# Surrogate-model predictions (not simulated directly)

Formula	Space group	System	Functional	Remark	Result
melt-quenched amorphous Co0.64B0.23Al0.13	-	-	ML-DFT (r2SCAN)	a learned potential made the glass	material density 7.4 g/cm3
Mo4SiO8	#216	-	ML-DFT (r2SCAN)	-	orientation-averaged linear expansion coefficient α(300 K) 4 10⁻⁶/K
TaCoSi2	#64	-	ML-DFT (r2SCAN)	-	shear modulus G 128 GPa
junction between SrSnO3 and LaScO3 (substrate: KNb0.25Sb0.75O3(001))	-	-	an ML model of a dielectric-dependent hybrid+SOC	this method failed a lab check	valence band offset of the first layer with respect to the second layer -0.8 eV
KSnCrSe3	#64	-	ML-DFT (r2SCAN)	-	estimated band gap 0.6 eV
BaSiN2(010) (Cmce) with a Sn(100) (I4_1/amd) overlayer	-	-	ML-r2SCAN+rVV10 with HSE06 band edges	this method failed a lab check	n-type barrier height 3.7 eV
TiGe3O8	Immm	Ge vacancy	ML-hybrid DFT (HSE06)	further charges may be stable	charge-state transition level (+/0) referenced to the VBM 0.9 eV
Nd3Dy3Pb2C2	#166	-	ML-DFT (PBEsol)	-	bulk modulus K 74 GPa